Predictions of a model fitted to DFT (not first-principles results).

ML-r2SCAN+U predicts that NaGe2NbO6 in C2/c has a bulk modulus (K) of 87 GPa. ML-r²SCAN gives Al2SiMn in Fm-3m a crystal binding energy relative to isolated atoms of 3.72 eV atom⁻¹. ML-r2SCAN with HSE06 band edges predicts that N on the O site (NO) in MgSe$_{2}$O$_{5}$ in Pbcn (at the allowed chemical potentials that minimize its formation energy) (remark: further charges may be stable) has a defect formation energy at the valence band maximum (q = 0) of 3.94 eV. ML-r2SCAN+rVV10 gives TlBaTaS$_{4}$ in P2$_{1}$/m an electron effective mass m$_{n}$* (density of states) of 1.62 m0. ML-r2SCAN and r2SCAN+rVV10 predicts that Mg[B(OH)$_{4}$]$_{2}$ in P$\bar{1}$ has a real part of the refractive index of 1.556. ML-r2SCAN + spin-orbit coupling predicts that BeP$_{2}$O$_{6}$ in C2/c has a spin-splitting coefficient α$_{VB}$ of 0.0000 eV Å. ML-r2SCAN+rVV10 predicts that Ca2AsBr in R-3m has an electron effective mass m$_{n}$* (density of states) of 1.12 m0. ML-HSE06 + spin-orbit coupling gives the GaAs$_{0.4375}$Sb$_{0.5625}$/GaP$_{0.8125}$Sb$_{0.1875}$ heterojunction (substrate: GaSb(001)) a predicted band gap of the second layer of 0.340 eV. ML-r²SCAN gives Mn$_{6}$SiNi in Pmc2$_{1}$ an unsigned degree of spin polarisation at E$_{F}$ of 1.9 %. ML-r2SCAN+rVV10 gives cubic perovskite SrMnO$_{3}$(100) on an orthorhombic NaAlF$_{4}$(010) substrate a shortest interfacial contact distance of 2.25 angstrom. ML-r2SCAN+rVV10 predicts that C$_{18}$H$_{12}$CuBrNi$_{6}$S$_{2}$ in P$\bar{1}$ has a band gap pressure coefficient of -6 meV/GPa. ML-r2SCAN with HSE06 band edges gives Al on the Ti site (AlTi) in BaTiO$_{3}$ in C222$_{1}$ (at the allowed chemical potentials that minimize its formation energy) (remark: further charges may be stable) a defect formation energy at the valence band maximum (q = +1) of 0.84 eV.